Machine-learning estimates, not calculations

- GeO2 (space group P3121), interstitial B atoms carrying total charge -1, α-quartz: ML-estimated r2SCAN migration barrier 2.12 eV
- diamond-cubic Ge (space group Fd-3m), Bi on Ge's site next to interstitial vanadium (V, which isn't a vacancy): estimated HSE06 association energy for (Bi(Ge)-vanadium(i))^{+1} from Bi(Ge)^{+1} + vanadium(i)^{0} (isolated defects minus complex) 0.23 eV
- AlN, N-site Br with an adjacent N vacancy in charge state +3, wurtzite: ML-estimated r2SCAN hopping barrier for long-range diffusion 4.61 eV
- zinc-blende SiGe, Ru on Ge's site next to interstitial K, an ordered alloy: ML-estimated HSE06 binding energy with pair and constituents neutral 0.71 eV
- hexagonal La2O3, substitutional P on the La sublattice beside Al on the La site: ML-HSE06 (remark: shallow levels aren't counted) +2/0 level, VBM-referenced 3.79 eV
- TiO2 (space group P42/mnm), interstitial Ni atoms carrying total charge 0, rutile: surrogate r2SCAN hopping barrier for long-range diffusion 0.44 eV
- alpha-Al2O3 (space group R-3c), Ga on Al's site next to Li on Al's site: ML-HSE06 binding energy when E_F lies at the valence band's top -0.2 eV
- rutile SnO2, substitutional Ca on the Sn site with Hf on the Sn sublattice as its nearest neighbour: ML-HSE06 (remark: shallow levels aren't counted) CBM-referenced depth of ε(+1/0) 2.43 eV
- wurtzite GaN, complex of the W_Ga substitutional defect and one Li atom in an interstitial position at nearest-neighbour separation: ML-HSE06 binding energy when E_F lies at mid-gap -0.59 eV
- baddeleyite-type HfO2, interstitial N next to interstitial N: ML-predicted HSE06 neutral-state association energy 1.87 eV
- diamond cubic Si, Pt_Si-Co_i pair: ML-predicted HSE06 Fermi-level-dependent binding energy at mid-gap 0.72 eV
- monoclinic ZrO2, nearest-neighbour configuration of Ca at a site normally held by Zr and substitutional Ag on the Zr site: ML-HSE06 binding energy (positive if they attract) (Ag_Zr(-1) + Ca_Zr(-2) → Ag_Zr–Ca_Zr(-3)) 0.29 eV
- In0.5Ga0.5As, with In and Ga in alternate (001) planes (the real alloy is mostly random), Co on interstitial sites with charge +2: ML-r2SCAN migration barrier 0.43 eV
- wurtzite ZnO, nearest-neighbor pair of lanthanum substituting for zinc and substitutional copper on the zinc sublattice: ML-predicted HSE06 association energy for Cu_Zn(0) + La_Zn(+1) + e⁻ → Cu_Zn–La_Zn(0) 0.46 eV
- rock-salt MgO, Cd_i in charge state +2: estimated HSE06 migration enthalpy 0.96 eV
- zinc-blende CdTe, complex of Al on the Cd site and a Cl atom occupying a Te site: ML-HSE06 stabilization energy of the pair in Al_Cd(+1) + Cl_Te(+1) + 2 e⁻ → Al_Cd–Cl_Te(0) 0 eV